Q: What does ML-DFT (r2SCAN) give for SnNiGe<sub>3</sub>O<sub>10</sub> (R-3m)?
A: The average LTC at 300 K excluding isotope scattering, from r2SCAN Boltzmann transport calculations is 25 W/(m·K).

Q: What does ML-DFT (r2SCAN) give for TiSr<sub>3</sub>Ba<sub>4</sub>O<sub>9</sub> (P-1)?
A: The average LTC at 300 K excluding isotope scattering, from r2SCAN Boltzmann transport calculations is 1.4 W/(m·K).

Q: What does ML-DFT (r2SCAN) give for LaPS (Pnma) (300 K)?
A: The κ<sub>L</sub> (isotopically pure) is 5 W/(m·K).

Task: estimate the ML-r²SCAN+rVV10 result for Al<sub>4</sub>BaSe<sub>7</sub> (R3) (300 K).
Answer: κ<sub>L</sub> (isotopically pure) 0.7 W/(m·K)

Task: estimate the ML-DFT (r2SCAN) result for Na2SiSe3 (Cmc21) (temperature: 300).
Answer: average LTC at 300 K excluding isotope scattering, from r2SCAN Boltzmann transport calculations 0.8 W/(m·K)

Task: estimate the ML-DFT (r2SCAN) result for Sr<sub>2</sub>HgO<sub>3</sub> (C2/m) (temperature: 300).
Answer: average LTC at 300 K excluding isotope scattering, from r2SCAN Boltzmann transport calculations 5 W/(m·K)

Task: estimate the ML-r²SCAN+U result for Ti<sub>5</sub>Mn<sub>3</sub>O<sub>16</sub> (Cm) (300 K).
Answer: κ<sub>L</sub> (isotopically pure) 8 W/(m·K)

Q: What does ML-r²SCAN+U give for PO<sub>2</sub> (Pc) (300 K)?
A: The κ<sub>L</sub> (isotopically pure) is 2.3 W/(m·K).

Task: estimate the ML-DFT (r2SCAN) result for Mn2SiS4 (Cm) (at 300 K).
Answer: κ<sub>L</sub> (isotopically pure) 2.3 W/(m·K)

Q: What does ML-r²SCAN+rVV10 give for PbGe3Te4 (R3m) (temperature: 300)?
A: The average LTC at 300 K excluding isotope scattering, from r2SCAN Boltzmann transport calculations is 1.3 W/(m·K).

Q: What does ML-r²SCAN+rVV10 give for NaAgBiCl5 (C2/c) (at 300 K)?
A: The κ<sub>L</sub> (isotopically pure) is 0.5 W/(m·K).

Q: What does ML-r²SCAN+rVV10 give for Sr<sub>3</sub>Si<sub>2</sub>P<sub>4</sub> (C2) (300 K)?
A: The κ<sub>L</sub> (isotopically pure) is 4 W/(m·K).

Task: estimate the ML-r²SCAN+rVV10 result for Ag<sub>6</sub>Se<sub>2</sub>S (P4<sub>2</sub>/mnm) (300 K).
Answer: κ<sub>L</sub> (isotopically pure) 0.4 W/(m·K)

Task: estimate the ML-DFT (r2SCAN) result for VNb<sub>2</sub>Dy<sub>9</sub>O<sub>21</sub> (C222<sub>1</sub>) (300 K).
Answer: κ<sub>L</sub> (isotopically pure) 2.1 W/(m·K)

Task: estimate the ML-r²SCAN+rVV10 result for Y<sub>4</sub>Ca<sub>5</sub>Sr<sub>6</sub>P<sub>20</sub> (R3).
Answer: average LTC at 300 K excluding isotope scattering, from r2SCAN Boltzmann transport calculations 2.2 W/(m·K)

Task: estimate the ML-r²SCAN+rVV10 result for MgRbSb (P4/nmm) (300 K).
Answer: κ<sub>L</sub> (isotopically pure) 3 W/(m·K)